Estimated by a model fitted to DFT

{"compound": "C (0001) [P63/mmc]/ScRh3 (110) [Pm-3m] interface", "method": "ML-predicted r2SCAN+rVV10", "interfacial work of separation [J/m2]": 1.17}